Machine-learning estimates, not calculations

With surrogate r2SCAN+rVV10, we obtain for Fm-3m Ac(110) on I4/mmm In(110) a work of separation of 2 J/m².